{"formula": "Ba₄Sr₆Hf₂Si₃O₂₀(101) surface", "sg": "#5", "xc": "ML-r²SCAN+rVV10", "IP [eV]": 4.65}